Task: estimate the ML-r²SCAN+rVV10 result for Pt3Sn(111) on a sodium tantalate (010) substrate (remark: this method failed a lab check).
Answer: ideal work of separation 0.67 J m-2

Task: estimate the ML-r²SCAN+rVV10 result for La(001) on Sr2TiO4(001) (K2NiF4 structure) (remark: this method failed a lab check).
Answer: ideal work of separation 1.42 J m-2

Q: What does ML-r²SCAN+rVV10 give for vanadium(110) on an α-cristobalite-type silica(111) substrate (remark: this method failed a lab check)?
A: The ideal work of separation is 1.79 J m-2.

Q: What does ML-r²SCAN+rVV10 give for ruthenium(0001) on a MoSi-terminated trimolybdenum silicide (001) substrate (remark: this method failed a lab check)?
A: The ideal work of separation is 4.69 J m-2.